Surrogate-model predictions

Calculations on substitutional La on the Ga sublattice next to Mg in place of one Zn atom in InGaZnO4 in P2/m (an ordered alloy) with ML-HSE06 (remark: shallow levels aren't counted) yield a ε(+2/+1) above the valence band maximum of 0.05 eV. With ML-estimated HSE06, we obtain for Cu on In's site next to Mg on In's site in bixbyite In2O3 in Ia-3 (remark: shallow levels aren't counted) a E(0/-1) − E_VBM of 1.21 eV. With ML-predicted HSE06, we obtain for Y on the La sublattice adjacent to the Zn-on-La substitution in hexagonal La2O3 (remark: shallow levels aren't counted) a thermodynamic charge transition level (+1/0) from the valence band of 0.82 eV. Calculations on the first-neighbour pair formed by substitutional Br on the O site and the Mg-on-Hf substitution in monoclinic HfO2 with estimated HSE06 (remark: shallow levels aren't counted) yield a +1/-1 charge-state transition energy above the VBM of 1.48 eV. Calculations on the first-neighbour pair formed by the Mg-on-Zn substitution and Ta at a site normally held by Zn in zinc-blende ZnS with ML-HSE06 (remark: shallow levels aren't counted) yield a ε(+1/0) referenced to the valence band edge of 2.88 eV. Calculations on the nearest-neighbour configuration of an extra Cu atom between lattice sites and Ni substituting for B in c-BN with ML-predicted HSE06 (remark: shallow levels aren't counted) yield a ε(0/-1) referenced to the valence band edge of 3.73 eV. With surrogate HSE06, we obtain for Ag on Y's site next to C on Y's site in bixbyite Y2O3 (remark: shallow levels aren't counted) a transition level above valence band (+2/+1) of 0.57 eV. With estimated HSE06, we obtain for Si on N's site next to Ta on Al's site in 2H-AlN (remark: shallow levels aren't counted) a transition level above valence band (+3/+2) of 0.96 eV. Calculations on In on Si's site next to K on Si's site in β-Si3N4 with surrogate HSE06 (remark: shallow levels aren't counted) yield an energy of the -3/-4 transition above the valence band top of 3.49 eV. Calculations on a single C interstitial and the Fe-on-Si substitution on neighbouring sites in low quartz (SiO2) with estimated HSE06 (remark: shallow levels aren't counted) yield a transition level above valence band (0/-1) of 4.84 eV. Calculations on a nearest-neighbor pair of interstitial Ni and a missing Si atom in silicon with ML-estimated HSE06 (remark: shallow levels aren't counted) yield a transition level for 0/-1 relative to the VBM of 0.57 eV. With ML-estimated HSE06, we obtain for one K atom in an interstitial position as a nearest neighbour of Be at an interstitial site in zircon-type HfSiO4 (remark: shallow levels aren't counted) a ε(+3/+1) above the valence band maximum of 4.4 eV. Calculations on the As_Se substitutional defect adjacent to the As_Se substitutional defect in 2H-WSe2 in P63/mmc with ML-estimated HSE06 (remark: shallow levels aren't counted) yield a ε(0/-1) − E_V of 0.54 eV. Calculations on a single Si vacancy as a nearest neighbour of Ni at a site normally held by C in 4H-SiC in P63mc with ML-HSE06 (remark: shallow levels aren't counted) yield a ε(-1/-2) above the valence band maximum of 2.35 eV. With ML-estimated HSE06, we obtain for the Br_O-La_Ge complex in α-quartz GeO2 in P3121 (remark: shallow levels aren't counted) a location of ε(+2/+1) above the valence band edge of 0.98 eV. Calculations on the Fe interstitial and substitutional Be on the Zr site on neighbouring sites in Hf0.5Zr0.5O2 in hafnia's polar orthorhombic form, with Hf and Zr in alternate (001) planes with surrogate HSE06 (remark: shallow levels aren't counted) yield a position of the 0/-1 level above the VBM of 3.18 eV. With ML-predicted HSE, we obtain for Y on Cu's site next to interstitial vanadium (V, which isn't a vacancy) in Cu2O in Pn-3m (remark: shallow levels aren't counted) an ε(+/0) − Ev of 1.6 eV. Calculations on the nearest-neighbour pair of the Sc_Mg substitutional defect and substitutional La on the Mg site in MgO in Fm-3m with ML-predicted HSE06 (remark: shallow levels aren't counted) yield a location of ε(+2/+1) above the valence band edge of 5.68 eV. Calculations on a single N atom replacing O adjacent to Te occupying one O site in monoclinic ZrO2 in P21/c with ML-HSE06 (remark: shallow levels aren't counted) yield a thermodynamic +5/+3 level above the valence band of 1.22 eV. With surrogate HSE06, we obtain for substitutional Zn on the Ga sublattice beside Mn at a Ga site in alpha-GaN (remark: shallow levels aren't counted) an energy of the +1/0 transition above the valence band top of 0.86 eV. Calculations on a Na_Si substitution next to a F_i interstitial in ZrSiO4 in I41/amd with estimated HSE06 (remark: shallow levels aren't counted) yield a -3/-4 ionization level above the VBM of 3.34 eV. Calculations on the nearest-neighbour pair of As occupying one F site and C substituting for F in fluorite CaF2 with estimated HSE06 (remark: shallow levels aren't counted) yield a thermodynamic +4/+3 level above the valence band of 3.23 eV. With ML-predicted HSE06, we obtain for the C_i-H_i complex in zinc-blende GaP in F-43m (remark: shallow levels aren't counted) a (0/-1) level measured from the valence band maximum of 1.2 eV.